According to ML-r2SCAN, Fe2CoCl5 in P-1 (at 300 K) has a heat capacity weighted anharmonic linewidth percent of frequency of 3.62. According to ML-r²SCAN+rVV10, MgPSeTe₂ in No. 12 (T/K = 300) has a heat capacity weighted anharmonic linewidth percent of frequency of 2.07. At the ML-r2SCAN level, Ca4C2SeN3 in P-1 (at 300 K) shows a heat capacity weighted anharmonic linewidth percent of frequency of 2.49. At the ML-r²SCAN+rVV10 level, ScBiTe3 in Pnma (at 300 K) shows a heat capacity weighted anharmonic linewidth percent of frequency of 2.04.